Surrogate-model predictions

monoclinic Ga2O3, complex of an extra, interstitial F atom and a Li interstitial by surrogate HSE06 (remark: shallow levels aren't counted) → thermodynamic +2/+1 level above the valence band 0.21 eV
3C-SiC, substitutional Ca on the Si sublattice diffusing with a Si vacancy, q = -4 by ML-predicted HSE06 → migration barrier 4.37 eV
ceria (CeO2), germanium on the cerium site next to titanium substituting for cerium by ML-HSE06 (remark: shallow levels aren't counted) → +3/+2 ionization level above the VBM 0.51 eV
wurtzite ZnO, substitutional Hf on the Zn site as a nearest neighbour of Al occupying one Zn site by estimated HSE06 → energy lowering upon pairing, Al_Zn(+1) + Hf_Zn(+2) → Al_Zn–Hf_Zn(+3) -0.87 eV